| formula | space group | system | theory | remark | donor level (+/0) above E_v [eV] |
|---|---|---|---|---|---|
| BaTaF7 | Pa-3 | W on Ta's site | ML-r2SCAN with HSE06 band edges | further charges may be stable | 4.9 |